Estimated by a model fitted to DFT

surrogate r2SCAN+rVV10 run on film of cubic PbS (100) on rhombohedral GeTe (11-20) finished: ideal work of separation = 0.38 J/m²
surrogate r2SCAN+rVV10 run on film of cubic SrTl (111) on tetragonal Ta5Ge3 (110) finished: ideal work of separation = 2.1 J/m²
surrogate r2SCAN+rVV10 run on film of cubic Na2S (111) on tetragonal TlSe (100) finished: ideal work of separation = 0.26 J/m²
surrogate r2SCAN+rVV10 run on P213 RhSi(111) on Fm-3m Na2O(111) (remark: this method failed a lab check: work of separation) finished: ideal work of separation = 1.52 J/m²
surrogate r2SCAN+rVV10 run on film of tetragonal WSi2 (101) on α-MoB (001) finished: ideal work of separation = 3.66 J/m²
surrogate r2SCAN+rVV10 run on film of C15 NdPt2 (100) on cubic Ir (110) finished: ideal work of separation = 4.46 J/m²
surrogate r2SCAN+rVV10 run on film of tetragonal Mn2Au (001) on hexagonal MoS2 (0001) (remark: this method failed a lab check: work of separation) finished: ideal work of separation = 1.2 J/m²
surrogate r2SCAN+rVV10 run on film of hexagonal NbSi2 (0001) on tetragonal ZnF2 (101) (remark: this method failed a lab check: work of separation) finished: ideal work of separation = 1.08 J/m²
surrogate r2SCAN+rVV10 run on film of PbFCl-type BaHCl (001) on rhombohedral Ga3PO7 (11-20) finished: ideal work of separation = 1.3 J/m²
surrogate r2SCAN+rVV10 run on Im-3m Fe(110) on Pm-3m AuZn(100) finished: ideal work of separation = 3.46 J/m²
surrogate r2SCAN+rVV10 run on P63/mmc Be(0001) on Cmcm Pd3S(001) finished: ideal work of separation = 2.62 J/m²
surrogate r2SCAN+rVV10 run on film of tetragonal Ba2ZnN2 (001) on cubic GaSb (100) finished: ideal work of separation = 1.54 J/m²
surrogate r2SCAN+rVV10 run on film of orthorhombic NbB (010) on tetragonal SnO2 (100) (remark: this method failed a lab check: work of separation) finished: ideal work of separation = 3.91 J/m²
surrogate r2SCAN+rVV10 run on Pm-3m CoGa(110) on Fm-3m TiC(100) finished: ideal work of separation = 2.31 J/m²
surrogate r2SCAN+rVV10 run on Be (0001) deposited on HfSiO4 (100) (remark: this method failed a lab check: a work of adhesion's change between two substrates) finished: ideal work of separation = 0.73 J/m²
surrogate r2SCAN+rVV10 run on film of CsCl-type PrHg (110) on trigonal Ge2Sb2Te5 (0001) (remark: this method failed a lab check: work of separation) finished: ideal work of separation = 1.39 J/m²